Surrogate-model predictions

Q: What does ML-DFT-HSE06 give for the boron–aluminum complex (B<sub>Ti</sub>–Al<sub>Ti</sub>) in tetragonal TiSrO<sub>3</sub> (space group #140)?
A: The binding energy E<sub>b</sub> ((Al<sub>Ti</sub>–B<sub>Ti</sub>)<sup>+1</sup> from Al<sub>Ti</sub><sup>0</sup> + B<sub>Ti</sub><sup>+1</sup>, isolated defects minus complex) is 0.78 eV.

Task: estimate the ML-DFT-HSE06 result for the oxygen–chromium complex (O<sub>i</sub>–Cr<sub>i</sub>) in ZnGaInO<sub>4</sub> (space group #10) (ordered alloy).
Answer: binding energy E<sub>b</sub> (neutral pair from neutral constituents, isolated defects minus complex) 1.65 eV

Q: What does surrogate DFT-HSE06 give for the vacancy–bromine complex (V<sub>C</sub>–Br<sub>C</sub>) in 4H-SiC?
A: The binding energy E<sub>b</sub> ((Br<sub>C</sub>–V<sub>C</sub>)<sup>+3</sup> from Br<sub>C</sub><sup>+3</sup> + V<sub>C</sub><sup>0</sup>, isolated defects minus complex) is 1.52 eV.

Q: What does surrogate DFT-HSE06 give for Mg on Al's site next to Nb on Al's site in zinc-blende AlAs (space group F-43m)?
A: The binding energy E<sub>b</sub> ((Mg<sub>Al</sub>–Nb<sub>Al</sub>)<sup>-1</sup> from Mg<sub>Al</sub><sup>-1</sup> + Nb<sub>Al</sub><sup>0</sup>, isolated defects minus complex) is 0.08 eV.

Task: estimate the ML-predicted DFT-HSE06 result for the cobalt–phosphorus complex (Co<sub>i</sub>–P<sub>Te</sub>) in zinc-blende CdTe.
Answer: binding energy E<sub>b</sub> ((P<sub>Te</sub>–Co<sub>i</sub>)<sup>+1</sup> from P<sub>Te</sub><sup>-1</sup> + Co<sub>i</sub><sup>+2</sup>, isolated defects minus complex) 0.88 eV

Q: What does ML-predicted DFT-HSE06 give for interstitial Na next to interstitial Ni in wurtzite GaN (space group P63mc)?
A: The binding energy E<sub>b</sub> ((Na<sub>i</sub>–Ni<sub>i</sub>)<sup>+1</sup> from Na<sub>i</sub><sup>+1</sup> + Ni<sub>i</sub><sup>0</sup>, isolated defects minus complex) is 0.18 eV.

Q: What does ML-predicted DFT-HSE06 give for interstitial O next to interstitial vanadium (V, which isn't a vacancy) in diamond cubic Si (space group Fd-3m)?
A: The binding energy E<sub>b</sub> (neutral pair from neutral constituents, isolated defects minus complex) is 0.66 eV.

Task: estimate the ML-DFT-HSE06 result for N on Ge's site next to Se on Ge's site in zinc-blende SiGe (space group F-43m) (an ordered alloy).
Answer: binding energy E<sub>b</sub> (Fermi level at the valence band maximum, isolated defects minus complex) 0.18 eV

Task: estimate the ML-predicted DFT-HSE06 result for La on Mo's site next to interstitial Li in 2H-MoS2 (space group P63/mmc).
Answer: binding energy E<sub>b</sub> ((La<sub>Mo</sub>–Li<sub>i</sub>)<sup>0</sup> from La<sub>Mo</sub><sup>-1</sup> + Li<sub>i</sub><sup>+1</sup>, isolated defects minus complex) 0.46 eV

Q: What does surrogate DFT-HSE06 give for the chromium–sodium complex (Cr<sub>i</sub>–Na<sub>Zn</sub>) in wurtzite ZnO (space group #186)?
A: The binding energy E<sub>b</sub> ((Na<sub>Zn</sub>–Cr<sub>i</sub>)<sup>0</sup> from Na<sub>Zn</sub><sup>-1</sup> + Cr<sub>i</sub><sup>+1</sup>, isolated defects minus complex) is 0.86 eV.

Q: What does estimated DFT-HSE06 give for the tungsten–iron complex (W<sub>Sn</sub>–Fe<sub>Sn</sub>) in rutile SnO<sub>2</sub>?
A: The binding energy E<sub>b</sub> (neutral pair from neutral constituents, isolated defects minus complex) is 0.14 eV.

Task: estimate the ML-estimated DFT-HSE06 result for the potassium–calcium complex (K<sub>i</sub>–Ca<sub>Al</sub>) in θ-Al<sub>2</sub>O<sub>3</sub> (space group #12).
Answer: binding energy E<sub>b</sub> ((Ca<sub>Al</sub>–K<sub>i</sub>)<sup>+2</sup> from Ca<sub>Al</sub><sup>+1</sup> + K<sub>i</sub><sup>+1</sup>, isolated defects minus complex) 0.06 eV

Q: What does ML-predicted DFT-HSE06 give for the chlorine–barium complex (Cl<sub>As</sub>–Ba<sub>Ga</sub>) in zinc-blende GaAs (space group #216)?
A: The binding energy E<sub>b</sub> (neutral pair from neutral constituents, isolated defects minus complex) is 1.92 eV.

Q: What does ML-predicted DFT-HSE06 give for the vacancy–sulfur complex (V<sub>O</sub>–S<sub>O</sub>) in α-SnO (space group #129)?
A: The binding energy E<sub>b</sub> ((S<sub>O</sub>–V<sub>O</sub>)<sup>0</sup> from S<sub>O</sub><sup>0</sup> + V<sub>O</sub><sup>0</sup>, isolated defects minus complex) is 0.21 eV.

Task: estimate the surrogate DFT-HSE06 result for the hydrogen–carbon complex (H<sub>i</sub>–C<sub>i</sub>) in MgO (space group #225).
Answer: binding energy E<sub>b</sub> (neutral pair from neutral constituents, isolated defects minus complex) 3.14 eV

Task: estimate the ML-predicted DFT-HSE06 result for the vacancy–nitrogen complex (V<sub>N</sub>–N<sub>Al</sub>) in wurtzite AlN (space group #186).
Answer: binding energy E<sub>b</sub> (neutral pair from neutral constituents, isolated defects minus complex) 4.38 eV